Machine-learning estimates, not calculations

ML-predicted HSE06 predicts that F on O's site next to In on Al's site in corundum (Al2O3) (remark: shallow levels aren't counted) has a E(-1/-3) − E_VBM of 7.68 eV.
ML-HSE06 predicts that Ta at a Zr site next to an extra, interstitial Mn atom in monoclinic ZrO2 (P21/c) (remark: shallow levels aren't counted) has a thermodynamic charge transition level (+1/0) from the valence band of 4.24 eV.
ML-estimated HSE06 gives Cu on the Si site paired with I replacing an O atom in low quartz (SiO2) (remark: shallow levels aren't counted) a transition level above valence band (+2/+1) of 0.87 eV.
ML-HSE06 predicts that In on Ga's site next to Mo on Ga's site in β-Ga2O3 (C2/m) (remark: shallow levels aren't counted) has a ε(+1/0) − E_V of 3.14 eV.